Approximate values from a learned model:

1. Fm-3m Li2O(111) on Pnma GeSe(100): ML-r2SCAN+rVV10 with HSE06 band edges Ev(Li2O) - Ev(GeSe) -0.95 eV
2. Pmn2_1 AgCd2GaS4(100)/Fm-3m BaO(100) junction: ML-r2SCAN+rVV10 with HSE06 band edges Ev(AgCd2GaS4) - Ev(BaO) -0.24 eV
3. I-42d SiO2(100)/Fm-3m Be2C(111) junction: ML-r2SCAN+rVV10 with HSE06 band edges Ev(SiO2) - Ev(Be2C) -4.71 eV
4. P3_121 BaZnO2(10-10)/Pnma Ca3AsN(100) junction: ML-r2SCAN+rVV10 with HSE06 band edges Ev(BaZnO2) - Ev(Ca3AsN) -2.77 eV
5. Pbam Ca2SnO4(010) on Cmcm InI(010): ML-r2SCAN+rVV10 with HSE06 band edges Ev(Ca2SnO4) - Ev(InI) -2.96 eV
6. Fm-3m CaO(100) on Fd-3m Ge(100): ML-r2SCAN+rVV10 with HSE06 band edges Ev(CaO) - Ev(Ge) -3.22 eV
7. Fm-3m CaO(100)/C222_1 Y3TaO7(110) junction: ML-r2SCAN+rVV10 with HSE06 band edges Ev(CaO) - Ev(Y3TaO7) 0.35 eV
8. Pnma LaYO3(001)/I4/mmm Rb2CaH4(001) junction: ML-r2SCAN+rVV10 with HSE06 band edges Ev(LaYO3) - Ev(Rb2CaH4) -0.10 eV
9. I4/mmm Bi2O2Te(103)/F-43m GaN(110) junction: ML-r2SCAN+rVV10 with HSE06 band edges Ev(Bi2O2Te) - Ev(GaN) 1.57 eV
10. R-3m NaScO2(0001)/Fm-3m SnTe(111) junction: ML-r2SCAN+rVV10 with HSE06 band edges Ev(NaScO2) - Ev(SnTe) -2.81 eV
11. R3m InSe(0001)/I4/mcm CsN3(110) junction: ML-r2SCAN+rVV10 with HSE06 band edges Ev(InSe) - Ev(CsN3) -0.44 eV
12. Pnma GeS(001) on Cmce Bi2TeO6(010): ML-r2SCAN+rVV10 with HSE06 band edges Ev(GeS) - Ev(Bi2TeO6) 2.17 eV